Machine-learning estimates, not calculations

Formula & Functional & Remark & Result \\
\hline
F-43m CdTe(100)/P-3m1 MgBr2(0001) interface & ML-r2SCAN+rVV10 & - & separation work 0.18 J m-2 \\
Pnma HfSi(001)/P4/mbm Hf3Ge2(100) interface & ML-r2SCAN+rVV10 & - & separation work 4.67 J m-2 \\
Pnma FeB(001)/P-4m2 Si3Ge(210) [diamond structure (310)] interface & ML-r2SCAN+rVV10 & this method failed a lab check: work of separation & separation work 2.72 J m-2 \\
Ag(001)/Y-ended YB2(11−21) (aluminium diboride structure) stack & ML-r2SCAN+rVV10 & this method has passed no lab check, and failed one on pairs that react & ideal work of separation (W_sep) 1.93 J m-2 \\